Estimates from a network trained on simulations for known or invented materials (not first-principles results).

When SnAs4S7 [#11] is calculated with ML-r2SCAN+rVV10, the electron density of states mass is 0.7 m_e.
When YAlAs2 [P21/c] is calculated with ML-r2SCAN, the electron density of states mass is 1.1 m_e.